Properties predicted by machine learning for materials that may not exist (not calculations).

Calculations on a zirconium-for-scandium substitution ($\mathrm{Zr_{Sc}}$) in ScVO$_4$ in No. 141 (in the growth that favours it most) with ML-r2SCAN with HSE06 band edges (remark: further charges may be stable) yield a defect formation energy ΔH$_D$,q (q = -1, E$_F$ = E$_V$) of 5.7 eV. Calculations on S on N's site in Si2ON2 in Cmc21 (in the growth that favours it most) with ML-r2SCAN with HSE06 band edges (remark: further charges may be stable) yield a defect formation energy ΔH$_D$,q (q = -1, E$_F$ = E$_V$) of 8.6 eV. With ML-r2SCAN+rVV10 with HSE06 band edges, we obtain for antisite barium on the magnesium sublattice (BaMg) in BaMg$_5$Sb$_4$ in No. 164 (in the growth that favours it most) (remark: further charges may be stable) a defect formation energy ΔH$_D$,q (q = -1, E$_F$ = E$_V$) of 2.7 eV. With ML-r2SCAN with HSE06 band edges, we obtain for interstitial H in CsTaAs2O6 in C2/m (in the growth that favours it most) (remark: further charges may be stable) a defect formation energy ΔH$_D$,q (q = -1, E$_F$ = E$_V$) of 4.7 eV. With ML-r2SCAN with HSE06 band edges, we obtain for Cd vacancy in Ag2Cd3P10 in R3m (in the growth that favours it most) (remark: further charges may be stable) a defect formation energy ΔH$_D$,q (q = -1, E$_F$ = E$_V$) of 2.0 eV. Calculations on an antimony-for-germanium substitution (SbGe) in Bi$_2$Ge$_3$O$_9$ in No. 176 (in the growth that favours it most) with ML-r2SCAN with HSE06 band edges (remark: further charges may be stable) yield a defect formation energy ΔH$_D$,q (q = -1, E$_F$ = E$_V$) of 3.9 eV. Calculations on a barium vacancy defect (VBa) in BaSi(AsO$_4$)$_2$ in No. 12 (in the growth that favours it most) with ML-r2SCAN with HSE06 band edges (remark: further charges may be stable) yield a defect formation energy ΔH$_D$,q (q = -1, E$_F$ = E$_V$) of 5.3 eV. Calculations on a fluorine-for-tellurium substitution (FTe) in Nb$_2$SiTe$_4$ in No. 14 (in the growth that favours it most) with ML-r2SCAN+rVV10 with HSE06 band edges (remark: further charges may be stable) yield a defect formation energy ΔH$_D$,q (q = -1, E$_F$ = E$_V$) of 2.5 eV. Calculations on a fluorine-for-oxygen substitution (FO) in Mg$_2$SiO$_4$ in No. 62 (in the growth that favours it most) with ML-r2SCAN with HSE06 band edges (remark: further charges may be stable) yield a defect formation energy ΔH$_D$,q (q = -1, E$_F$ = E$_V$) of 8.1 eV. With ML-r2SCAN with HSE06 band edges, we obtain for a chlorine-for-tin substitution (ClSn) in Be$_2$Sn$_2$As$_3$P in No. 5 (in the growth that favours it most) (remark: further charges may be stable) a defect formation energy ΔH$_D$,q (q = -1, E$_F$ = E$_V$) of 3.5 eV. Calculations on the hydrogen interstitial ($\mathrm{H_{i}}$) in AgCuAl$_2$S$_4$ in No. 121 (in the growth that favours it most) with ML-r2SCAN with HSE06 band edges (remark: further charges may be stable) yield a defect formation energy ΔH$_D$,q (q = -1, E$_F$ = E$_V$) of 3.2 eV. With ML-r2SCAN with HSE06 band edges, we obtain for a gold-for-oxygen substitution (AuO) in HfSiO$_4$ in No. 141 (in the growth that favours it most) (remark: further charges may be stable) a defect formation energy ΔH$_D$,q (q = -1, E$_F$ = E$_V$) of 8.5 eV. With ML-r2SCAN+rVV10 with HSE06 band edges, we obtain for a zinc-for-indium substitution (ZnIn) in CdInAsS in No. 160 (in the growth that favours it most) (remark: further charges may be stable) a defect formation energy ΔH$_D$,q (q = -1, E$_F$ = E$_V$) of 1.2 eV. With ML-r2SCAN+rVV10 with HSE06 band edges, we obtain for an iodine-for-sulfur substitution (IS) in Ba$_3$Sb$_2$S$_7$ in No. 15 (in the growth that favours it most) (remark: further charges may be stable) a defect formation energy ΔH$_D$,q (q = -1, E$_F$ = E$_V$) of 3.2 eV. Calculations on Tm on Ni's site in Pb3NiNb2O9 in P-3m1 (in the growth that favours it most) with ML-r2SCAN with HSE06 band edges (remark: further charges may be stable) yield a defect formation energy ΔH$_D$,q (q = -1, E$_F$ = E$_V$) of 5.5 eV. With ML-r2SCAN with HSE06 band edges, we obtain for interstitial oxygen ($\mathrm{O_{i}}$) in Mg$_6$GeO$_8$ in No. 225 (in the growth that favours it most) (remark: further charges may be stable) a defect formation energy ΔH$_D$,q (q = -1, E$_F$ = E$_V$) of 8.3 eV.